Surrogate-model predictions

Calculations on Ba on Zr's site next to Fe on Zr's site in monoclinic ZrO2 (P21/c) with ML-predicted DFT-HSE06 (remark: shallow levels aren't counted) yield a (0/−1) thermodynamic transition level below the conduction band edge of 3.98 eV.
Calculations on the Zn–vacancy pair in diamond-cubic Ge (Fd-3m, #227) with surrogate DFT-HSE06 (remark: shallow levels aren't counted) yield a (−1/−2) thermodynamic transition level below the conduction band edge of 0.46 eV.
Calculations on a germanium divacancy in rutile GeO2 with ML-DFT-HSE06 (remark: shallow levels aren't counted) yield a (0/−1) thermodynamic transition level below the conduction band edge of 2.06 eV.
With ML-predicted DFT-HSE06, we obtain for substitutional Ta on the In site neighboring substitutional Re on the In site in bixbyite In2O3 (remark: shallow levels aren't counted) a (+5/+4) thermodynamic transition level below the conduction band edge of 1.25 eV.
With ML-estimated DFT-HSE06, we obtain for Hf on Zr's site next to Li on Hf's site in HfZrO4 (Pc) (an ordered alloy) (remark: shallow levels aren't counted) a (0/−1) thermodynamic transition level below the conduction band edge of 4.39 eV.
Calculations on antisite Ga on the N sublattice neighboring substitutional Cl on the N site in wurtzite GaN (P63mc, #186) with ML-DFT-HSE06 (remark: shallow levels aren't counted) yield a (+2/+1) thermodynamic transition level below the conduction band edge of 1.49 eV.
With ML-DFT-HSE06, we obtain for substitutional Ga on the Ce site neighboring substitutional Ga on the Ce site in cubic CeO2 (remark: shallow levels aren't counted) a donor ionization energy (+1/0) of 2.78 eV.
With estimated DFT-HSE06, we obtain for substitutional S on the As site neighboring substitutional Nb on the Ga site in zinc-blende GaAs (remark: shallow levels aren't counted) a (+2/+1) thermodynamic transition level below the conduction band edge of 1.21 eV.
With ML-estimated DFT-HSE06, we obtain for a native Si interstitial neighboring substitutional Be on the Si site in α-quartz SiO2 (remark: shallow levels aren't counted) a (+2/+1) thermodynamic transition level below the conduction band edge of 6.71 eV.
With ML-predicted DFT-HSE06, we obtain for substitutional Mg on the Si site neighboring substitutional B on the Si site in 4H-SiC (remark: shallow levels aren't counted) a (−1/−2) thermodynamic transition level below the conduction band edge of 1.94 eV.
With estimated DFT-HSE06, we obtain for substitutional Be on the Al site neighboring substitutional As on the N site in w-AlN (remark: shallow levels aren't counted) a (+2/+1) thermodynamic transition level below the conduction band edge of 4.62 eV.
With estimated DFT-HSE06, we obtain for a Cl interstitial defect neighboring substitutional N on the O site in HfSiO4 (I41/amd, #141) (remark: shallow levels aren't counted) a (0/−1) thermodynamic transition level below the conduction band edge of 2.68 eV.
Calculations on Hf on Mg's site next to interstitial H in MgO (Fm-3m) with ML-estimated DFT-HSE06 (remark: shallow levels aren't counted) yield a donor ionization energy (+1/0) of 0.63 eV.
Calculations on substitutional Si on the F site neighboring substitutional S on the F site in CaF2 (Fm-3m, #225) with ML-DFT-HSE06 (remark: shallow levels aren't counted) yield a (+6/+4) thermodynamic transition level below the conduction band edge of 7.67 eV.
Calculations on substitutional Ti on the Si site neighboring substitutional Ga on the Si site in beta-Si3N4 with estimated DFT-HSE06 (remark: shallow levels aren't counted) yield a (−1/−2) thermodynamic transition level below the conduction band edge of 1.51 eV.
Calculations on substitutional P on the Ge site neighboring substitutional Ag on the Si site in zinc-blende SiGe (F-43m, #216) (an ordered alloy) with estimated DFT-HSE06 (remark: shallow levels aren't counted) yield a (0/−1) thermodynamic transition level below the conduction band edge of 0.54 eV.